Machine-learning estimates, not calculations

ML-HSE06 predicts that the nearest-neighbour configuration of the B_Hf substitutional defect and C substituting for O in monoclinic HfO2 (remark: shallow levels aren't counted) has a location of ε(+1/-3) above the valence band edge of 3.73 eV.
ML-estimated HSE06 gives the complex formed by vanadium at an interstitial site and a Cl dopant on a C site in 4H-SiC (P6_3mc, no. 186) an association energy for n-type limit, EF = Ec (energy released on pairing) of 1.56 eV.
surrogate HSE06 predicts that bromine replacing an oxygen atom paired with a phosphorus atom occupying an oxygen site in α-Al2O3 (remark: shallow levels aren't counted) has a +1/0 charge-state transition energy above the VBM of 3.37 eV.